Neural-network predictions for real and hypothetical materials (not first-principles results).

| crystal | symmetry | theory | remark | result |
|---|---|---|---|---|
| a-SiZnO₃ on top of GaN | - | ML-r2SCAN with hybrid band edges | a learned potential made the glass; this method failed a lab check | electron barrier 1.89 eV |
| Ca2 Cu1 Ga1 Ir1 | Imm2, orthorhombic | ML-r2SCAN meta-GGA | - | shear modulus 34.5 GPa |